Surrogate-model predictions

When Si in interstitial configuration in charge state +2 in Y2O3 (bixbyite) is calculated with ML-estimated HSE06, the energy barrier for diffusion (excluding formation) is 1.86 eV. We ran ML-predicted r2SCAN on Ge on Ca moving with a neighbouring V_Ca [-2] in CaF2 (space group Fm-3m) (fluorite-type) and found that its migration barrier is 1.76 eV. We ran ML-estimated HSE06 on H migration by the interstitial mechanism in In2O3 (space group Ia-3) (bixbyite, charge +1) and found that its long-range migration barrier is 1 eV. We ran ML-estimated r2SCAN on Re_i(+1) in rhombohedral YOF and found that its hopping barrier for long-range diffusion is 1.84 eV. When He migration by the interstitial mechanism in AlAs (space group F-43m) (zinc-blende, charge 0) is calculated with ML-r2SCAN, the migration barrier is 0.9 eV. We ran ML-estimated r2SCAN on the +2 state of substitutional O on the As sublattice diffusing with a As vacancy in GaAs (zinc-blende) and found that its energy barrier for diffusion (excluding formation) is 2.46 eV. We ran ML-estimated r2SCAN on the +3 state of Ga_int in Si (space group Fd-3m) (diamond-cubic) and found that its kinetic barrier to long-range diffusion is 1.03 eV. We ran surrogate r2SCAN on Ti_int, q = +2 in BAs (space group F-43m) (zinc-blende) and found that its activation energy for migration is 2.65 eV. We ran surrogate r2SCAN on arsenic hopping via vacancies in Pt (space group Fm-3m) (fcc, on Pt's site, paired with a vacancy of Pt) and found that its kinetic barrier to long-range diffusion is 1.04 eV. When mobile interstitial Mo, q = +6 in Al2O3 (space group R-3c) (corundum) is calculated with ML-r2SCAN, the migration barrier is 4.84 eV. When interstitial Ag with charge 0 in C (diamond-cubic) is calculated with ML-r2SCAN, the diffusion barrier is 1.92 eV. We ran ML-r2SCAN on substitutional Fe on the Ge sublattice diffusing with a Ge vacancy [-1] in germanium and found that its migration enthalpy is 0.84 eV. We ran ML-estimated r2SCAN on interstitial Br atoms, q = +1 in litharge-type SnO and found that its energy barrier for diffusion (excluding formation) is 0.74 eV. When Ga migration by the interstitial mechanism in SiO2 (space group P3221) (α-quartz, charge +3) is calculated with ML-predicted HSE06, the migration energy is 0.19 eV. When F(i)(+1) in Si2N2O (orthorhombic) is calculated with surrogate r2SCAN, the migration barrier is 1.38 eV. When Mo(i) in the +2 charge state in LaAlO3 (space group R-3c) (rhombohedral) is calculated with ML-r2SCAN, the activation energy for migration is 1.61 eV. When Sr migration by the vacancy mechanism in Ga2O3 (space group C2/m) (β-phase, on Ga's site, paired with a vacancy of Ga, charge -4) is calculated with ML-predicted r2SCAN, the migration enthalpy is 2.34 eV. We ran ML-predicted HSE06 on F_int carrying total charge -1 in anatase TiO2 and found that its rate-limiting migration barrier is 0.49 eV. When the Sc interstitial in charge state +3 in ZnS (zinc-blende) is calculated with estimated r2SCAN, the migration barrier is 1.35 eV. When Ti on interstitial sites with charge +4 in wurtzite GaN is calculated with ML-r2SCAN, the migration barrier is 1.68 eV. When mobile interstitial Ru, q = +2 in ZrO2 (space group P21/c) (monoclinic) is calculated with ML-estimated r2SCAN, the diffusion barrier is 3.59 eV. When vacancy-mediated Cd diffusion in AlN (space group P63mc) (wurtzite, on Al's site, paired with a vacancy of Al, charge -4) is calculated with surrogate HSE06, the hopping barrier for long-range diffusion is 2.39 eV. We ran ML-r2SCAN on diffusing Al interstitials in charge state +1 in zinc-blende InP and found that its migration energy is 1.28 eV. We ran surrogate r2SCAN on the +3 state of Fe atom at an interstitial site in 3C-SiC and found that its diffusion barrier is 2.95 eV. We ran ML-HSE06 on the +2 state of Pt on interstitial sites in cubic BN and found that its kinetic barrier to long-range diffusion is 2.2 eV. When Cu interstitial [-1] in rock-salt MgO is calculated with ML-predicted r2SCAN, the hopping barrier for long-range diffusion is 0.76 eV. When W on interstitial sites [+6] in YF3 (orthorhombic) is calculated with estimated r2SCAN, the rate-limiting migration barrier is 2.58 eV. We ran ML-estimated r2SCAN on I on W moving with a neighbouring V_W in W (bcc) and found that its energy barrier for diffusion (excluding formation) is 2.16 eV. We ran ML-estimated r2SCAN on Sc-site Fe with an adjacent Sc vacancy, q = -3 in Sc2O3 (space group Ia-3) (bixbyite) and found that its diffusion barrier is 2.33 eV. When vanadium interstitial migration in hexagonal molybdenum disulfide (space group P6_3/mmc) (bulk 2H, q = +3) is calculated with ML-predicted r2SCAN, the migration barrier is 1.23 eV. We ran ML-estimated r2SCAN on Au interstitial with charge +1 in GaSb (zinc-blende) and found that its rate-limiting migration barrier is 0.32 eV. When interstitially diffusing Mo in the +2 charge state in rutile SnO2 is calculated with estimated r2SCAN, the long-range migration barrier is 1.3 eV.